Task: estimate the ML-r2SCAN with HSE06 band edges result for Al on the Ge site in Zn$_2$GeSiP$_4$ in No. 82 (remark: further charges may be stable).
Answer: acceptor ionization energy (0/-) 0.03 eV

Q: What does ML-r2SCAN give for the (2$\bar{1}$$\bar{1}$2) Mn$_6$Nb$_3$C$_8$ surface in No. 162?
A: The electron work function is 4.09 eV.

Task: estimate the ML-r2SCAN+rVV10 result for amorphous In$_{0.69}$Sn$_{0.22}$Zn$_{0.09}$O$_{1.565}$ (remark: a learned potential made the glass).
Answer: mass density (ρ) 6.76 g/cc

Task: estimate the ML-r2SCAN result for amorphous S$_{72}$Y$_{28}$ (remark: a learned potential made the glass).
Answer: zero-frequency dielectric constant 16.4

Q: What does ML-r2SCAN+U+rVV10 give for Ag$_2$PbNiCl$_6$ in No. 225?
A: The conduction-band effective mass is 4.3 mₑ.

Task: estimate the ML-r2SCAN+U result for MgMoSbO$_6$ in No. 30 (at 300 K).
Answer: monoisotopic lattice thermal conductivity 8.5 W/(m K)

Q: What does ML-r2SCAN give for HgAg$_4$MgS$_4$ in No. 164?
A: The estimated band-gap energy is 0.36 eV.

Q: What does ML-r2SCAN with HSE06's shift give for amorphous Si80Zr13Ca7 oxynitride with 90% N (remark: a learned potential made the glass; this method failed a lab check)?
A: The estimated E$_g$ (Tauc) is 3.54 eV.

Q: What does ML-r2SCAN and r2SCAN+rVV10 give for Be4TeSe3 in P3m1?
A: The static dielectric constant ε$_0$ is 7.7.

Task: estimate the ML-r2SCAN result for K2NaInF6 in Fm-3m.
Answer: modulus of elasticity in shear 23.8 GPa

Task: estimate the ML-PBEsol result for the (116) Al$_4$SeP$_3$ surface in No. 115.
Answer: surface formation energy 0.77 J m-2

Task: estimate the ML-r2SCAN+rVV10 and HSE06 result for trigonal calcium indium molybdenum fluoride CaInMoF6 in P-31c.
Answer: static dielectric constant ε$_0$ 11.0

Q: What does ML-HSE06 give for Ba2CaB6O12 in R-3?
A: The high-frequency relative permittivity is 2.65.

Q: What does an ML model of a dielectric-dependent hybrid + spin-orbit coupling give for AgNbO3/Ca0.5Pb0.5SnO3 on LaAl0.25Sc0.75O3(001) (remark: this method failed a lab check)?
A: The VBO (AgNbO$_3$ relative to Ca$_{0.5}$Pb$_{0.5}$SnO$_3$) is 0.03 eV.

Q: What does ML-r2SCAN give for a single Ag ↔ Sr site swap in Rb$_2$SrBe$_4$Ag$_2$Br$_8$F$_{10}$ in No. 14 (charge: 0)?
A: The swap energy ΔE$_{swap}$ for two nearby atoms is 1.44 eV.

Q: What does ML-r2SCAN+rVV10 give for YHoAg$_2$S$_4$ in No. 5?
A: The ΔE$_f$ is -1.56 eV per atom.

Q: What does ML-r2SCAN+rVV10 with HSE06 band edges give for monolayer arsenene on Zn(10-10) (remark: this method failed a lab check)?
A: The Schottky barrier Φ$_n$ is 0.74 eV.

Q: What does ML-vdW-DF-cx give for SiSnTe$_4$ in No. 164?
A: The ΔE$_f$ is -0.01 eV per atom.

Q: What does ML-r2SCAN give for Ba$_3$SrV$_2$N$_6$ in No. 2?
A: The static dielectric constant ε$_0$ is 20.0.

Task: estimate the ML-r2SCAN result for neodymium aluminate in No. 167.
Answer: static dielectric constant ε$_0$ 24.8

Q: What does ML-r2SCAN give for Ca$_8$ZnPd$_2$ in No. 12?
A: The ω$_p$ is 2.75 eV.

Task: estimate the ML-r2SCAN result for a (201) slab of orthorhombic AlBa2SbS5 in Pnma.
Answer: ionization potential (IP) 4.93 eV

Task: estimate the ML-r2SCAN result for amorphous Bi49Sn36Se15 oxide (remark: a learned potential made the glass).
Answer: zero-frequency dielectric constant 19.8

Task: estimate the ML-r2SCAN+rVV10 with HSE06 band edges result for Cd(0001) bonded to MgF$_2$(110) (rutile type).
Answer: Schottky barrier Φ$_n$ 2.26 eV